Estimates for ideal, clean interfaces

ML-predicted r2SCAN+rVV10 run on Fe(110) (Im-3m)/BiF3(100) (Pnma) (remark: this method failed a lab check: work of separation) finished: work of separation = 1.04 J/m²
ML-predicted r2SCAN+rVV10 run on TiAl(101) on YB6(111) (calcium hexaboride structure) (remark: this method has passed no lab check, and failed one on pairs that react) finished: work of separation = 3.08 J/m²
ML-predicted r2SCAN+rVV10 run on C2/m TaSb2(10-1) on Cmcm ZrGe2(010) finished: work of separation = 1.61 J/m²
ML-predicted r2SCAN+rVV10 run on Pb(111)–KCl(110) interface (remark: this method failed a lab check: a work of adhesion's change between two substrates) finished: work of separation = 0.29 J/m²
ML-predicted r2SCAN+rVV10 run on CoAl(110)–diamond-structured C(001) interface (remark: this method failed its lab check) finished: work of separation = 3.11 J/m²
ML-predicted r2SCAN+rVV10 run on Rh(001)–N-terminated MoN(11−20) interface (remark: this method has passed no lab check, and failed one on pairs that react) finished: work of separation = 2.82 J/m²
ML-predicted r2SCAN+rVV10 run on Zr(0001) on AlN(10−10) (wurtzite structure) (remark: this method failed its lab check) finished: work of separation = 2.88 J/m²
ML-predicted r2SCAN+rVV10 run on Ta2B(001) (I4/mcm)/VNi3(001) (I4/mmm) finished: work of separation = 6.13 J/m²
ML-predicted r2SCAN+rVV10 run on Au(110) (Fm-3m)/Co2MnGa(110) (Fm-3m) finished: work of separation = 3.08 J/m²
ML-predicted r2SCAN+rVV10 run on AlAs(100) (F-43m)/BaTiO3(100) (P4mm) finished: work of separation = 1.83 J/m²
ML-predicted r2SCAN+rVV10 run on Tl(0001) on YAlO3(010) (orthorhombic perovskite structure) (remark: this method failed a lab check: a work of adhesion's change between two substrates) finished: work of separation = 1.11 J/m²
ML-predicted r2SCAN+rVV10 run on Fe3O4(100) (Fd-3m)/TiAl(001) (P4/mmm) finished: work of separation = 3.9 J/m²
ML-predicted r2SCAN+rVV10 run on NbN(10-12) (P-6m2)/Ta3S2(010) (Aem2) finished: work of separation = 2 J/m²
ML-predicted r2SCAN+rVV10 run on CuAlO2(01-12) (R-3m)/TiPtGe(100) (F-43m) finished: work of separation = 1.52 J/m²
ML-predicted r2SCAN+rVV10 run on MgAl2O4(110) (Fd-3m)/LiZnN(110) (F-43m) finished: work of separation = 1.73 J/m²
ML-predicted r2SCAN+rVV10 run on TiAl(101) (P4/mmm)/Mg2PN3(100) (Cmc21) (remark: this method failed a lab check: work of separation) finished: work of separation = 1.52 J/m²
ML-predicted r2SCAN+rVV10 run on V2GaC(0001) (P63/mmc)/V3Sb(100) (Pm-3n) finished: work of separation = 4.45 J/m²
ML-predicted r2SCAN+rVV10 run on P-6c2 BaTiSi3O9(0001) on R-3m CdCl2(0001) finished: work of separation = 0.47 J/m²
ML-predicted r2SCAN+rVV10 run on LuS(100) (Fm-3m)/Ni2In3(0001) (P-3m1) finished: work of separation = 1.54 J/m²
ML-predicted r2SCAN+rVV10 run on Fm-3m Co(100) on P6/mmm YCo5(0001) finished: work of separation = 4.21 J/m²
ML-predicted r2SCAN+rVV10 run on P-6m2 WN(10-10) on R-3 NaBiO3(0001) (remark: this method failed a lab check: work of separation) finished: work of separation = 0.37 J/m²
ML-predicted r2SCAN+rVV10 run on Cu(100) (Fm-3m)/CaCd2P2(10-11) (P-3m1) (remark: this method failed a lab check: work of separation) finished: work of separation = 1.51 J/m²
ML-predicted r2SCAN+rVV10 run on ScS(100) (Fm-3m)/Tc(10-10) (P63/mmc) finished: work of separation = 2.49 J/m²
ML-predicted r2SCAN+rVV10 run on W2B(101) (I4/mcm)/HoHg(111) (Pm-3m) finished: work of separation = 3.39 J/m²
ML-predicted r2SCAN+rVV10 run on Cmcm CaAg(010) on Pnma PbCl2(001) (remark: this method failed a lab check: work of separation) finished: work of separation = 1.01 J/m²
ML-predicted r2SCAN+rVV10 run on Co2FeAl(110) (Fm-3m)/Ba3MgNb2O9(10-12) (P-3m1) (remark: this method failed a lab check: work of separation) finished: work of separation = 1.35 J/m²
ML-predicted r2SCAN+rVV10 run on Sb2Te3(0001) (R-3m)/Li2CeN2(0001) (P-3m1) finished: work of separation = 0.47 J/m²
ML-predicted r2SCAN+rVV10 run on ZrW2(100) (Fd-3m)/TaN(10-10) (P-6m2) finished: work of separation = 3.31 J/m²
ML-predicted r2SCAN+rVV10 run on ScGe(010) (Cmcm)/PbI2(0001) (P63mc) [4H polytype] (remark: this method failed a lab check: work of separation) finished: work of separation = 0.5 J/m²
ML-predicted r2SCAN+rVV10 run on Pm-3m YAg(100) on P42/mnm MgH2(110) (remark: this method failed a lab check: work of separation) finished: work of separation = 1.61 J/m²
ML-predicted r2SCAN+rVV10 run on Ti5Al2C3(0001) (R-3m)/BaNbO3(100) (Pm-3m) finished: work of separation = 2.69 J/m²
ML-predicted r2SCAN+rVV10 run on CdP2(100) (Pna21)/Sr3BiN(100) (Pm-3m) finished: work of separation = 1.17 J/m²